formula & symmetry & system & functional & remark & result \\
\hline
Ca$_9$Bi$_{27}$Pd$_7$Rh & #174 & - & ML-r²SCAN+rVV10 & - & single-crystal elastic constant C11 81 GPa \\
SiMoPdRu$_4$ & #10 & - & ML-DFT (r2SCAN) & - & abs. cross section per particle volume (small sphere in water, 400–700 nm) 7.89 μm²/μm³ \\
Na$_4$MnZnSiSnSe$_8$ & #2 & - & ML-r²SCAN shifted to the HSE06 gap & - & n$_∞$ 2.32 \\
Ra2Ag5Ru3F23 & P2 & - & ML-r²SCAN and HSE06 & - & Δn 0.104 \\
HfZnSnGe$_{12}$Pt$_9$ & #1 & - & ML-DFT (r2SCAN) & - & single-crystal elastic constant C44 63.1 GPa \\
H29C32N3 & P63 & - & ML-r²SCAN+rVV10 & - & estimated spin-orbit-corrected direct band-gap energy 2.87 eV \\
US3Rh8 & R3m & - & ML-DFT (r2SCAN) & - & maximum on-site magnetic moment 1.67 μ_B \\
Cd$_5$As$_3$O(TeO$_4$)$_6$ & #15 & - & ML-r²SCAN+U shifted to the HSE06 gap & - & ν$_d$ 14.2 \\
C2O3 & P3121 & - & ML-DFT (r2SCAN) & - & vibrational free energy F$_{vib}$ at T = 1000 K -96 meV per atom \\
KTlZnCl$_6$ & #163 & - & ML-DFT (r2SCAN) & - & mean atomic volume 28.7 Å3/atom \\
Ba2Mg4RuS2F3 & C2/m & - & ML-r²SCAN+rVV10 & - & ρ$_{0λ}$ product 63.7 ×10⁻¹⁶ Ω m² \\
RbTl & #155 & - & ML-DFT (r2SCAN) & - & imaginary part of the interband dielectric function at 0.75 eV 25.4 \\
Sc2Mg2InAl & P-6m2 & - & ML-DFT (r2SCAN) & - & wavelength of the reflectance dip 479 nm \\
SrMg$_5$Mn$_3$SiF$_{22}$ & #160 & - & ML-DFT (r2SCAN) & - & maximum shear piezoelectric coefficient d 8.3 pC/N \\
Sc$_6$C$_2$NSe$_3$ & #12 & - & ML-DFT (r2SCAN) & - & imaginary part of the interband dielectric function at 0.5 eV 1.41 \\
Ra$_2$LaSbO$_6$ & #225 & for T = 300 K & ML-DFT (r2SCAN) & - & four-phonon percentage of the total scattering rate of heat-carrying phonons 25.4 \\
amorphous 78SiO$_2$–17SrO–5ZnO (mol%) & - & - & ML-r²SCAN+rVV10 & a learned potential made the glass & avg. bond length 1.884 Å \\
Sr3Al3Si2NbO14 & P321 & - & ML-r²SCAN shifted to the HSE06 gap & - & optical absorption edge at 10 μm⁻¹ (direct transitions only) 5.91 eV \\
La$_2$BeMnO$_6$ & #15 & - & ML-r²SCAN+U & - & logarithmic volume derivative of the magnetic moment 0.42 \\
Pd3Pb2As & Cmc21 & - & ML-DFT (r2SCAN) & - & imaginary permittivity ε″ at 633 nm 22.3 \\
La$_2$SiO$_5$(010) with a LaPd$_3$(111) overlayer & - & - & ML-r²SCAN+rVV10 with HSE06 band edges & this method failed a lab check & Φ$_{Bp}$ 3.94 eV \\
Mg$_3$Mn$_2$Zn$_{18}$ & #227 & - & ML-DFT (r2SCAN) & - & average phonon frequency 147 1/cm \\
MgCl$_2$(0001)/Na$_3$P(0001) & - & - & ML-r²SCAN+rVV10 with HSE06 band edges & - & conduction-band offset (MgCl$_2$ minus Na$_3$P) -0.06 eV \\
triclinic Nd$_3$PdAg$_3$O$_8$ & P$\bar{1}$ & - & ML-DFT (r2SCAN) & - & negative ratio of transverse to axial strain 0.367 \\
Na$_3$FeN$_2$ & #72 & for T = 300 K & ML-DFT (r2SCAN) & - & median MFP of heat-carrying phonons 14.5 nm \\
CaAgIrBi2 & I-4m2 & - & ML-DFT (r2SCAN) & - & smallest principal plasma frequency 3.37 eV \\
Mg$_3$Au$_2$Sn & #26 & - & ML-DFT (r2SCAN) & - & D$_{calc}$ 8.10 g cm⁻³ \\
YCuS$_2$ & #14 & - & ML-hybrid DFT (HSE06) & - & estimated direct gap E$_g$^dir 2.16 eV \\
Tm$_2$PoPtO$_7$ & #227 & - & ML-DFT (r2SCAN) & - & binding energy of the electron polaron 113 meV \\
Mg2Rh2Al3 & C2/m & - & ML-DFT (r2SCAN) & - & wavelength of the reflectance dip 464 nm \\
Ba2Rh4ZnAs3 & P-4m2 & - & ML-DFT (r2SCAN) & - & mean atomic volume 19.7 Å3/atom \\
Sn(100)/delafossite-structured PtCoO$_2$(01$\bar{1}$2) interface & - & - & ML-r²SCAN+rVV10 & this method failed a lab check & work of adhesion (limited to the metal's work of cohesion) 1.19 J/m² \\